Neural-network predictions for possibly hypothetical materials.

ML-DFT-r2SCAN gives rhombohedral MgSi3S2 (R-3m) a hole effective mass mh* of 0.59 m0.

ML-DFT-r2SCAN gives Y8Ge4Mo3O29 (P1) a hole effective mass mh* of 11.3 m0.

ML-r2SCAN+U predicts that Ca3Cr2O7 (P63mc) has a hole effective mass mh* of 7.7 m0.

ML-r2SCAN+U predicts that monoclinic nickel pyroarsenate (C2/m) has a hole effective mass mh* of 5.8 m0.

ML-r2SCAN+U gives monoclinic CuDy2KO4 (P2/m) a hole effective mass mh* of 3.9 m0.

ML-DFT-r2SCAN gives hexagonal V2LaCsO7 (P6_3/mmc) a hole effective mass mh* of 4.1 m0.

ML-r2SCAN+rVV10 gives monoclinic InTl2Na3I6 (C2/m) a hole effective mass mh* of 0.85 m0.

ML-r2SCAN+rVV10 gives trigonal BeErRbCl6 (P3) a hole effective mass mh* of 10.5 m0.